Machine-learning estimates, not calculations

| Compound | Functional | Remark | Work of separation [J m⁻²] |
|---|---|---|---|
| Re(0001) bonded to molybdenum disilicide-type MoSi2(101) | ML-estimated r2SCAN+rVV10 | this method has passed no lab check, and failed one on pairs that react | 4.57 |
| PdCoO2(01-12) [R-3m]/LaZn(111) [Pm-3m] junction | ML-estimated r2SCAN+rVV10 | - | 2.76 |
| Ca2SnO4(101) [Pbam]/Au2O3(100) [Fdd2] junction | ML-estimated r2SCAN+rVV10 | - | 1.75 |
| ZrB2(11-20) [P6/mmm]/Ba2HfS4(001) [I4/mmm] junction | ML-estimated r2SCAN+rVV10 | this method failed a lab check: work of separation | 1.26 |
| Si(111) [Fd-3m]/Bi2Te2Se(0001) [R-3m] junction | ML-estimated r2SCAN+rVV10 | - | 0.88 |
| IrF3(10-11) [R-3c]/HfO2(001) [Pbca] junction | ML-estimated r2SCAN+rVV10 | - | 1.52 |
| Sr(111) bonded to rock salt-type MgO(110) | ML-estimated r2SCAN+rVV10 | this method failed a lab check: a work of adhesion's change between two substrates | 1.48 |
| R-3m Sr3P2O8(01-12) on Fm-3m KCl(100) | ML-estimated r2SCAN+rVV10 | - | 0.42 |